Estimates, from a fitted model

ML-estimated E_g [electron volts]:
HoFe₀.₄Cr₀.₆O₃ (Pnma): 1.99
La₀.₉₉₅Pr₀.₀₀₅Br₃ (Cmcm): 5.28
ScKGeS₄: 2.54
Ba₁.₇₅₄Eu₀.₀₁H₂.₅₂₉Br: 3.01
Ge₀.₉₈Ti₀.₀₀₄₉Cr₀.₀₀₀₁Te: 0.65
Na2.8Cs0.2WN3: 2.51
W₈Al₃CsO₂₁: 1.05
Cs2CdS2O6: 5.24